Learned estimates of DFT results for known or invented materials (not first-principles results):

According to ML-r²SCAN+rVV10, C14H15ClN4O [P-1] has an average electron effective mass of 6.8 m_e.